Machine-learning estimates, not calculations

Q: What does ML-r²SCAN+rVV10 give for Hf(0001)/α-silicon nitride-structured Si3N4(0001) (remark: this method failed its lab check)?
A: The interfacial work of separation is 3.4 J/m².

Q: What does ML-r²SCAN+rVV10 give for a P2_1/m V2O5(001)/P6_3/mmc K3Bi(10-10) junction?
A: The interfacial work of separation is 1.5 J/m².

Task: estimate the ML-r²SCAN+rVV10 result for a Pnma Cr3C2(001)/Fm-3m Ir(111) junction.
Answer: interfacial work of separation 5.5 J/m²

Q: What does ML-r²SCAN+rVV10 give for a P6_3/mmc Zr2InN(0001)/P6_3/m Nb3S4(11-20) junction?
A: The interfacial work of separation is 2.8 J/m².

Q: What does ML-r²SCAN+rVV10 give for P-6m2 TaN(11-20) on I4/mcm Nb5Si3(101)?
A: The interfacial work of separation is 4.5 J/m².

Q: What does ML-r²SCAN+rVV10 give for a Fm-3m SrTe(100)/P6_3mc GaN(10-10) junction?
A: The interfacial work of separation is 0.7 J/m².

Q: What does ML-r²SCAN+rVV10 give for a Pm-3m YbIn(100)/P6/mmm YGa2(10-11) junction?
A: The interfacial work of separation is 2 J/m².

Q: What does ML-r²SCAN+rVV10 give for a P-3m1 Ge2As2Te5(0001)/I4/mmm Sr4P2O(001) junction?
A: The interfacial work of separation is 0.6 J/m².

Task: estimate the ML-r²SCAN+rVV10 result for Li(110)/HfSi2(101) (remark: this method has passed no lab check, and failed one on pairs that react).
Answer: interfacial work of separation 2 J/m²

Q: What does ML-r²SCAN+rVV10 give for Cr(110) on AlF3(10−10) (rhombohedral trifluoride structure) (remark: this method failed a lab check: a work of adhesion's change between two substrates)?
A: The interfacial work of separation is 0.9 J/m².

Task: estimate the ML-r²SCAN+rVV10 result for an Im-3m Mo(100)/Fd-3m Ag2MoO4(110) junction (remark: this method failed a lab check: work of separation).
Answer: interfacial work of separation 3.1 J/m²

Q: What does ML-r²SCAN+rVV10 give for an Im-3m V(110)/P4/mmm TiAlN2(001) [rock salt (100)] junction?
A: The interfacial work of separation is 4.1 J/m².

Q: What does ML-r²SCAN+rVV10 give for Ni(111)/Li2O(110) (remark: this method failed a lab check: a work of adhesion's change between two substrates)?
A: The interfacial work of separation is 1.4 J/m².

Task: estimate the ML-r²SCAN+rVV10 result for Imma BaAg2(112) on Fm-3m Cu(100).
Answer: interfacial work of separation 2.1 J/m²

Task: estimate the ML-r²SCAN+rVV10 result for Cmce Ga(111) on I41/amd Sn(101).
Answer: interfacial work of separation 1.2 J/m²

Task: estimate the ML-r²SCAN+rVV10 result for F-43m ZnSe(111)B on Fm-3m Na2O(111).
Answer: interfacial work of separation 1.2 J/m²

Task: estimate the ML-r²SCAN+rVV10 result for a P6_3/mmc LiNbO2(0001)/R-3m B6P(0001) junction.
Answer: interfacial work of separation 0.9 J/m²

Task: estimate the ML-r²SCAN+rVV10 result for Pt(001)/CaSnO3(001) (remark: this method failed a lab check: a work of adhesion's change between two substrates).
Answer: interfacial work of separation 2 J/m²

Q: What does ML-r²SCAN+rVV10 give for I41/amd WB(001) on Fm-3m LaH2(110)?
A: The interfacial work of separation is 1.9 J/m².

Task: estimate the ML-r²SCAN+rVV10 result for an I4/mcm Ta2B(211)/Fm-3m Cu(100) junction.
Answer: interfacial work of separation 3.8 J/m²

Task: estimate the ML-r²SCAN+rVV10 result for Ce(111)/MgAl2O4(001) (remark: this method failed a lab check: a work of adhesion's change between two substrates).
Answer: interfacial work of separation 1.1 J/m²

Task: estimate the ML-r²SCAN+rVV10 result for a Pnma Co2Si(100)/P6_3/mmc Ti2AlN(0001) junction.
Answer: interfacial work of separation 5.4 J/m²

Q: What does ML-r²SCAN+rVV10 give for Pt3Sn(111) on CaWO4(001) (scheelite structure) (remark: this method failed a lab check: a work of adhesion's change between two substrates)?
A: The interfacial work of separation is 0.5 J/m².

Task: estimate the ML-r²SCAN+rVV10 result for a P-6m2 ZrTe(10-10)/P4/nmm LaCuOS(101) junction (remark: this method failed a lab check: work of separation).
Answer: interfacial work of separation 0.5 J/m²